Calculated results with some random noise added

Crystal & Space group & Case & Functional & Remark & Result \\
\hline
HfO2 & Pca21 & Hf-site Y with an adjacent Hf vacancy in the -5 charge state, polar orthorhombic & approximate r2SCAN & The r2SCAN search in the smaller supercell gave a path whose top lies 0.7 eV above this path's highest saddle in that same cell; The guest and the vacancy have formal charges of one sign, so they may repel, and be kept together only by the definition & long-range migration barrier (along [0 0 1]) 2.98 eV \\
wurtzite GaN & - & P_N-Sc_Ga complex & approximate HSE06 & P_N–Sc_Ga(+6) can rearrange into a lower defect; P_N–Sc_Ga(+6) may not be converged & binding energy with the Fermi level at the valence band's top 0.3 eV \\
corundum (Al2O3) & - & 1NN complex of Si on the Al sublattice with C on the Al sublattice & approximate HSE06 & - & +3/+2 thermodynamic level (from VBM) -0.18 eV \\
BN & - & mobile interstitial Ge in charge state +2, hexagonal & approximate r2SCAN & - & migration enthalpy (within the (0 0 1) plane) 0.73 eV \\
silicon & - & complex of Sb in place of one Si atom and Sb at a Si site & approximate HSE06 & - & binding energy (attraction positive) for Sb_Si(+1) + Sb_Si(+1) + e⁻ → Sb_Si–Sb_Si(+1) -0.49 eV \\
crystalline InGaZnO4, with Ga and Zn ordered in rows & - & N-on-O substitution with the Al-on-Zn substitution as its nearest neighbour & approximate HSE06 & Al_Zn–N_O(+5) has rearranged away from the named sites; Al_Zn–N_O(+5) may not be converged; the host may rearrange around Al_Zn–N_O(+5); N_O(+4) may not be converged & charge-conserving binding energy for Al_Zn(+1) + N_O(+4) → Al_Zn–N_O(+5) -1.87 eV \\
beta-Si3N4 & P63/m & Ti on the Si sublattice immediately neighbouring a single N vacancy & approximate HSE06 & - & binding energy of the pair in charge state +1 1.09 eV \\
zinc-blende SiGe & - & P_Ge-V_Si complex, an ordered alloy & approximate HSE06 & - & transition level above valence band (0/-1) 0.95 eV \\
hexagonal La2O3 & P-3m1 & Si_La-O_i complex & approximate HSE06 & - & complex binding energy for total charge +2 0.5 eV \\
CaF2 & Fm-3m & Y at a Ca site beside O replacing a F atom & approximate HSE06 & - & pair binding energy at total charge 0 1.06 eV \\
beta-Ga2O3 & - & F in place of one O atom next to a vacancy on the O site & approximate HSE06 & - & energy gain upon F_O(+1) + v_O(+2) → F_O–v_O(+3) -0.76 eV \\
monoclinic ZrO2 & - & Ti on the Zr sublattice next to a single Si atom replacing Zr & approximate HSE06 & - & binding energy (positive if they attract) (Si_Zr(0) + Ti_Zr(0) → Si_Zr–Ti_Zr(0)) 0.35 eV \\